Predictions of a model fitted to DFT for known or invented materials:

* ZnGeP2 [I-42d], Al on Ge's site: ML-DD-RSH-CAM (remark: further charges may be stable) transition level above valence band (0/-1) 0.03 eV
* S-Sb-Ge glass (21 at.% Sb and 19 at.% Ge, balance S): ML-DFT-HSE06 (remark: a learned potential made the glass) estimated gap without tail states 2.58 eV
* monoclinic Sr13Ba13H36O12 [No. 4]: ML-r2SCAN+rVV10 mean electron effective mass 2.8 m_e
* PtTi2O6 [Pmm2], O migration by the vacancy mechanism, charge: -2, path: the easiest: ML-HSE06 on a learned potential's paths migration barrier 1.15 eV
* hexagonal sodium phosphide (0001) covered by trigonal Li2CeN2(0001): ML-r2SCAN+rVV10 with HSE06 band edges valence offset (film less substrate) -0.27 eV
* Ag(111) on LaOCl(001) (matlockite structure): ML-r2SCAN+rVV10 (remark: this method failed a lab check) work of separation 0.40 J/m²
* tetragonal mercuric iodide (001)/tetragonal Na2HgO2(001) interface: ML-r2SCAN+rVV10 (remark: this method failed a lab check) work of separation 0.20 J/m²
* orthorhombic VGaO4 [No. 63], N-for-O substitution: ML-r2SCAN with HSE06 band edges (remark: further charges may be stable) transition level above valence band (0/-1) 2.30 eV
* VRu2Co [P4/mmm], neutral V vacancy, V-rich: ML-DFT-PBEsol formation energy 3.26 eV
* Ag2GeSe2Te [Cmc21], (100) surface: ML-DFT-r2SCAN ionization energy 5.37 eV
* tin hafnium lead oxide glass (Sn0.66Hf0.27Pb0.07O1.93): ML-r2SCAN+rVV10 (remark: a learned potential made the glass) formation energy -2.30 eV/atom
* Ni5Ga3/zinc telluride (110) stack: ML-r2SCAN with HSE06 band edges (remark: this method failed a lab check) electron barrier 1.07 eV